Surrogate-model predictions

estimated HSE06 predicts that substitutional C on the Hf site immediately neighbouring Ca on the Hf sublattice in monoclinic HfO2 [P21/c] has a binding energy evaluated at mid-gap of 0.84 eV.
surrogate HSE06 gives the B-on-C substitution directly beside Sb on the Si sublattice in 3C-SiC a binding energy (positive if they attract) (B_C(0) + Sb_Si(+1) → B_C–Sb_Si(+1)) of 0.61 eV.
surrogate HSE06 predicts that the nearest-neighbour pair of interstitial Na and the Cu_i defect in silicon has a complex binding energy with E_F at the valence band's top of -0.23 eV.
ML-predicted HSE06 predicts that an extra, interstitial beryllium atom next to a Na_i interstitial in wurtzite GaN [P63mc] has a neutral complex dissociation energy of -0.13 eV.
surrogate HSE06 predicts that substitutional Li on the Al site and the La_Al substitutional defect on neighbouring sites in wurtzite AlN has a pair binding energy (La_Al(0) + Li_Al(-2) → La_Al–Li_Al(-2)) of 0.27 eV.
ML-predicted HSE06 gives a single Ni interstitial adjacent to the Ca_Zr substitutional defect in monoclinic ZrO2 [P21/c] a binding energy (positive if they attract) (Ca_Zr(-2) + Ni_i(+2) → Ca_Zr–Ni_i(0)) of 1.32 eV.
estimated HSE06 gives a single Mo atom replacing Ga in the first coordination shell of Ca at a site normally held by Ga in beta-Ga2O3 [C2/m] a binding energy (positive if they attract) (Ca_Ga(-1) + Mo_Ga(0) → Ca_Ga–Mo_Ga(-1)) of 0.06 eV.
ML-estimated HSE06 gives a Ca_Zr substitution next to titanium on the zirconium site in Hf0.5Zr0.5O2 in hafnia's polar orthorhombic form, with Hf and Zr in alternate (001) planes a binding energy (attraction positive) for Ca_Zr(0) + Ti_Zr(+1) → Ca_Zr–Ti_Zr(+1) of 0.49 eV.